# ML estimates for real and hypothetical materials (not calculations)

[ML-r²SCAN] Dy2SSn2 [C2/c, monoclinic]: colour CIELAB (L*) = 73.7
[ML-r2SCAN shifted to the HSE06 gap] AsO2 [Pnna]: Abbe number = 34.5
[ML-r2SCAN+rVV10 with HSE06 band edges] Rb2S3 (010) on a Gd2O3 (110) substrate (remark: 4f levels left out): conduction offset (film less substrate) = -1.72 eV
[ML-r2SCAN+rVV10] SSi2Te7V3 [P-1, triclinic]: absorption of a small sphere in water (400 to 700 nm) = 8.34 μm²/μm³
[ML-r2SCAN+rVV10] AgMgRhSr8 [P6_3/mmc, hexagonal]: states at Fermi level = 0.70 per eV per atom
[ML-r²SCAN] Ti9Nb2V9In2W6 [Immm]: interband ε2 (0.5 eV) = 99
[ML-r²SCAN] maleevite (B2BaO8Si2): electron polaron mass = 0.89 m_e
[ML-r2SCAN+rVV10] Zr (0001) on a CuAl (11-2) substrate, fit 3: contact potential = -0.02 eV